Surrogate-model predictions

At the estimated HSE06 level, Sc on the Ca sublattice and the Hf-on-Ca substitution side by side in fluorite CaF2 (remark: shallow levels aren't counted) shows a E_C − ε(-1/-2) of 0.13 eV.

At the ML-HSE06 level, the C_N-P_N complex in wurtzite AlN (remark: shallow levels aren't counted) shows a +2/+1 thermodynamic level (from VBM) of 0.99 eV.

According to ML-estimated HSE06, the Be_Si-Y_Hf complex in hafnon, HfSiO4 has a neutral complex dissociation energy of 1.09 eV.

According to surrogate HSE06, the 1NN complex of a single Se atom replacing O with Mg on the Hf sublattice in monoclinic HfO2 (P21/c) has a binding energy of the 0 complex of 2.25 eV.